| compound | space group | case | theory | remark | result |
|---|---|---|---|---|---|
| Ge2CO6 | C2/c | (110) surface, from the bulk band edges | ML-HSE06 hybrid DFT | - | ionization potential (IP) 9.09 eV |
| Ta in Pd at 800 K | - | - | ML-r2SCAN meta-GGA | - | Gibbs free energy of grain boundary segregation -0.03 eV |
| NiSe | P6_3/mmc, no. 194 | - | ML-PBEsol+U | without LO-TO splitting | highest Γ-point phonon frequency 224 cm^-1 |
| Ge21As11Se34S34 glass | - | - | an ML model of a learned potential | - | ρ 3.28 g/cm3 |
| interface of InAs1−xPx (x = 0.4375) with GaAs1−xSbx (x = 0.9375) on a (001) GaSb substrate | - | - | ML-HSE06 + spin-orbit coupling | this method failed a lab check | barrier height for holes going from InAs0.5625P0.4375 to GaAs0.0625Sb0.9375 -0.64 eV |
| monolayer SnO in contact with NiSi2(111) | - | - | ML-r2SCAN+rVV10 with HSE06 band edges | this method failed a lab check | n-SBH 1.65 eV |
| amorphous La63Hf37 oxide | - | - | ML-r2SCAN+rVV10 | a learned potential made the glass | energy of formation -3.75 eV atom⁻¹ |
| HfSn/GaN(000-1) contact | - | - | ML-r2SCAN meta-GGA | - | interfacial energy -0.32 J m-2 |
| KNi3Bi13P2S27 | P2_1, no. 4 | - | ML-r2SCAN meta-GGA | - | bulk modulus K 28.5 GPa |
| MnGa2TeS3 | P1, no. 1 | Ga interstitial, defect formation energy minimized over growth conditions | ML-r2SCAN+rVV10 with HSE06 band edges | further charges may be stable | defect formation energy E^f for a mid-gap Fermi level 2.03 eV |
| MgPrCdPSe2 | Pnma | - | ML-r2SCAN+rVV10 | - | bulk modulus K 55 GPa |
| MgIn2Se4 | I-4 | - | ML-r2SCAN+rVV10 | - | mean κ_lat at 300 K with no phonon–isotope scattering (r2SCAN phonon BTE) 4.5 W/(m·K) |
| Mg3Ta6O11 | P-3m1, no. 164 | - | ML-r2SCAN+rVV10 | - | hole eff. mass 1.83 m_e |
| TiGe2(111) deposited on CdCN2(01-12) | - | - | ML-r2SCAN+rVV10 | this method failed a lab check | work of separation 0.58 J m-2 |
| Li3Ca2Mg4I6Cl6F3 | P-1, no. 2 | - | ML-r2SCAN+rVV10 | - | hole eff. mass 1.98 m_e |
| monolayer MoSi2N4 in contact with TiC(100) | - | - | ML-r2SCAN+rVV10 with HSE06 band edges | this method failed a lab check | n-SBH 0.77 eV |